Estimates for ideal, clean interfaces

At the estimated r²SCAN+rVV10 level, a cubic RuAl(100)/β-Mn-type Mo₃Al₂C(100) stack shows a work of separation W_sep of 6.58 J m-2.
At the estimated r²SCAN+rVV10 level, a tetragonal PaAs₂(001)/monoclinic AlWO₄(201̄) stack (remark: this method failed a lab check: work of separation) shows a work of separation W_sep of 0.93 J m-2.
At the estimated r²SCAN+rVV10 level, an orthorhombic Cu₂SnTe₃(010)/cubic Mo₃Si(110) stack shows a work of separation W_sep of 3.02 J m-2.
At the estimated r²SCAN+rVV10 level, a tetragonal PbTiO₃(100)/orthorhombic Bi₂O₂S(110) stack shows a work of separation W_sep of 0.99 J m-2.
According to estimated r²SCAN+rVV10, a tetragonal Cu₂HgSiTe₄(001)/rhombohedral NaYS₂(101̄4) stack has a work of separation W_sep of 0.45 J m-2.
According to estimated r²SCAN+rVV10, a cubic YB₁₂(110)/cubic HfW₂(110) stack has a work of separation W_sep of 6.35 J m-2.
At the estimated r²SCAN+rVV10 level, P-3m1 Ti2O(10-10) on P3121 GeO2(10-10) (remark: this method failed a lab check: work of separation) shows a work of separation W_sep of 4.9 J m-2.
According to estimated r²SCAN+rVV10, a cubic FeRh(110)/trigonal SiO₂(101̄1) stack (remark: this method failed a lab check: work of separation) has a work of separation W_sep of 2.08 J m-2.
According to estimated r²SCAN+rVV10, a full-Heusler Co₂FeAl(100)/tetragonal TaO₂(110) stack has a work of separation W_sep of 2.21 J m-2.
According to estimated r²SCAN+rVV10, a hexagonal LaCu₂(0001)/cubic FeNi₃(111) stack has a work of separation W_sep of 3.45 J m-2.
According to estimated r²SCAN+rVV10, a trigonal Co₂AlSi₂(011̄1)/orthorhombic Cs₂Se₃(010) stack (remark: this method failed a lab check: work of separation) has a work of separation W_sep of 0.59 J m-2.
At the estimated r²SCAN+rVV10 level, Au(001) on TiO2(101) (anatase structure) (remark: this method failed a lab check: a work of adhesion's change between two substrates) shows a work of separation W_sep of 0.55 J m-2.
At the estimated r²SCAN+rVV10 level, an orthorhombic WP₂(010)/t-ZrO₂(001) stack (remark: this method failed a lab check: work of separation) shows a work of separation W_sep of 0.67 J m-2.
According to estimated r²SCAN+rVV10, a tetragonal Hf₃Te₂(001)/chalcopyrite CaGeN₂(001) stack (remark: this method failed a lab check: work of separation) has a work of separation W_sep of 0.68 J m-2.
At the estimated r²SCAN+rVV10 level, Pm-3m PrHg(110) on Fd-3m Si(110) (remark: this method failed a lab check: work of separation) shows a work of separation W_sep of 2.45 J m-2.
According to estimated r²SCAN+rVV10, a cubic TaN(100)/tetragonal CuAlSe₂(110) stack (remark: this method failed a lab check: work of separation) has a work of separation W_sep of 1.06 J m-2.
According to estimated r²SCAN+rVV10, a D8m W₅Si₃(101)/tetragonal ZrH₂(101) stack has a work of separation W_sep of 2.84 J m-2.
At the estimated r²SCAN+rVV10 level, a cubic ZnSe(110)/cubic HgF₂(110) stack shows a work of separation W_sep of 1.44 J m-2.
At the estimated r²SCAN+rVV10 level, a hexagonal Hf(101̄0)/SnSe(100) [Pnma] stack (remark: this method failed a lab check: work of separation) shows a work of separation W_sep of 2.29 J m-2.
At the estimated r²SCAN+rVV10 level, a tetragonal Nb₄O₅(101)/α-Ta(100) stack shows a work of separation W_sep of 3.27 J m-2.
According to estimated r²SCAN+rVV10, a monoclinic Pb₂O₃(102̄)/tetragonal ZnF₂(101) stack has a work of separation W_sep of 0.66 J m-2.
According to estimated r²SCAN+rVV10, P-3m1 PtSe2(0001) on P21/m Ir4Si5(10-1) has a work of separation W_sep of 1.09 J m-2.
According to estimated r²SCAN+rVV10, an α-Ta(110)/trigonal Ni₂In₃(0001) stack has a work of separation W_sep of 3.12 J m-2.
According to estimated r²SCAN+rVV10, Ba(110) on WC-terminated W₂C(110) (remark: this method has passed no lab check, and failed one on pairs that react) has a work of separation W_sep of 2.2 J m-2.
At the estimated r²SCAN+rVV10 level, La(111) on ZrO2(100) (polar orthorhombic hafnia structure) (remark: this method failed a lab check: a work of adhesion's change between two substrates) shows a work of separation W_sep of 1.8 J m-2.
At the estimated r²SCAN+rVV10 level, a hexagonal MoP(0001)/full-Heusler Co₂FeAl(100) stack shows a work of separation W_sep of 5.16 J m-2.
According to estimated r²SCAN+rVV10, a tetragonal CdGeAs₂(101)/cubic GaSb(100) stack has a work of separation W_sep of 0.81 J m-2.
At the estimated r²SCAN+rVV10 level, a hexagonal Ti₃Se₄(101̄0)/orthorhombic GdScO₃(110) stack (remark: this method failed a lab check: work of separation) shows a work of separation W_sep of 1.58 J m-2.
According to estimated r²SCAN+rVV10, an orthorhombic ZrGe₂(010)/orthorhombic Ti₆Ge₅(010) stack has a work of separation W_sep of 2.8 J m-2.
At the estimated r²SCAN+rVV10 level, Pm-3m NdHg(110) on Fm-3m Ag(111) shows a work of separation W_sep of 1.85 J m-2.
According to estimated r²SCAN+rVV10, an orthorhombic Ru₄Si₃(001)/orthorhombic FeP₂(010) stack (remark: this method failed a lab check: work of separation) has a work of separation W_sep of 3.32 J m-2.
At the estimated r²SCAN+rVV10 level, a tetragonal Pd₄S(110)/NaCl-type HoS(100) stack shows a work of separation W_sep of 2.51 J m-2.